Surrogate-model predictions

formula, space group, case, functional, remark, result
diamond cubic Si, -, interstitial vanadium neighboring interstitial Si, ML-estimated DFT-HSE06, -, "association energy ((Si_i-vanadium_i) (q = 0) formed from Si_i (q = 0) + vanadium_i (q = 0), isolated defects minus complex) 2.46 eV"
zinc-blende InP, -, Be_i-K_i complex, ML-predicted HSE06, -, complex binding energy with E_F at the conduction band's bottom 0.28 eV
cubic Y2O3, -, nearest-neighbor pair of Sn replacing an Y atom and Si in place of one Y atom, surrogate HSE06, shallow levels aren't counted, (+3/+2) level measured from the valence band maximum 0.44 eV
zinc-blende BAs, -, nearest-neighbor pair of a Si_As substitution and a Ni atom occupying a B site, ML-estimated HSE06, shallow levels aren't counted, 0/-1 ionization level above the VBM 0.86 eV
rhombohedral LaAlO3, R-3c, Mo on the La sublattice next to a single Ca atom replacing La, surrogate HSE06, -, binding energy (positive if they attract) (between neutral defects) 3.38 eV
polar orthorhombic HfO2, -, one F atom in place of a host O atom paired with an interstitial Fe atom at nearest-neighbour distance, ML-estimated HSE06, shallow levels aren't counted, +1/-1 ionization level above the VBM 5.1 eV
alpha-quartz SiO2, -, interstitial K beside a P_Si substitution, estimated HSE06, -, pair binding energy at total charge +2 -1.16 eV
wurtzite GaN, -, W_i [+6], ML-predicted HSE06, -, energy barrier for diffusion (excluding formation) 2.2 eV